README: all listed values are machine-learned estimates of what the stated method would give and should not be cited as calculations or measurements. Some random noise has been added.

At the ML-predicted r2SCAN level, the segregation energy per dopant atom for Ni at an interstitial site at the Si(110) face beneath a layer of Pd (fcc) (remark: an idealized interface) is -1.5 eV.
In the ML-predicted r2SCAN description of Nb (bcc) on Si(110) with As occupying one Si site at the interface (remark: an idealized interface), the interface segregation energy (referenced to the dopant inside the semiconductor, negative if the best interface site attracts it) is about -1.25 eV.
ML-predicted r2SCAN predicts the bulk-to-interface segregation energy for the Ag_i defect at the boundary between Ge(110) and a film of Hf5Si3 (Mn5Si3 type) (remark: an idealized interface) to be -2.38 eV.
When Sb on a host lattice site in the interfacial region of Ni2Ga3/Si(110) (remark: an idealized interface) is treated with ML-predicted r2SCAN, the dopant segregation energy (positive if the dopant prefers the semiconductor interior to every interface site) is -0.9 eV.
Here the segregation energy (energy change on moving the dopant from inside the semiconductor to its most stable interface site) for interstitial Ag at the Cu3Se2/Si(001) interface (remark: an idealized interface) is given by ML-predicted r2SCAN as -1.7 eV.
With the ML-predicted r2SCAN functional, the segregation energy per atom (most stable interface position minus a position inside the semiconductor) for the NiGa (CsCl type)/Si(111) heterointerface hosting one Mg atom in place of a host Si atom (remark: an idealized interface) works out to -2.0 eV.
This section concerns amorphous Ho2Si2O7 on Si(001) with the Sc interstitial at the interface (remark: an idealized interface; a learned potential made the glass), whose interfacial segregation energy in ML-predicted r2SCAN is about -6.6 eV.
For the Pd interstitial located at the Ge(111)/BaSi boundary (remark: an idealized interface), the interfacial dopant segregation energy at the ML-predicted r2SCAN level of theory is -1.9 eV.
Evaluating the interfacial segregation energy (energy at the preferred interface site, taking the semiconductor interior as zero) for one In atom in place of a host Si atom at the junction of amorphous Ba0.8La0.2O1.1 and Si(001) (remark: an idealized interface; a learned potential made the glass) with ML-predicted r2SCAN gives -0.5 eV.
With ML-predicted r2SCAN, the dopant segregation energy for Cu at an interstitial site at the TiSi/Ge(111) interface (remark: an idealized interface) is about -1.5 eV.
The interfacial segregation energy (energy at the preferred interface site, taking the semiconductor interior as zero) obtained with ML-predicted r2SCAN for a single Ru interstitial at the boundary between SiGe(110) and a film of ErZn12 (remark: an idealized interface) is -2.2 eV.
The ML-predicted r2SCAN number for the interfacial segregation energy of B substituting for Si at the junction of ScB2 and Si(001) (remark: an idealized interface) is about -1.0 eV.
With the ML-predicted r2SCAN functional, the segregation energy (final minus initial energy as the dopant leaves the semiconductor interior for the best interface site) for one Ag atom in an interstitial position at the interface of amorphous Al0.9Mg0.1O1.45 on SiGe(001) (remark: an idealized interface; a learned potential made the glass) works out to -1.94 eV.
In this work, the dopant segregation energy (best interface site relative to the semiconductor interior, negative if the interface is preferred) for a single vanadium interstitial placed at the Ba-on-Si(001) interface (remark: an idealized interface) at the ML-predicted r2SCAN level is about -1.5 eV.
Turning to CoSi on Ge(001) with substitutional Se on the Ge site at the interface (remark: an idealized interface), the ML-predicted r2SCAN minimum segregation energy (interface minus semiconductor interior, at the most favourable site) amounts to -1.49 eV.
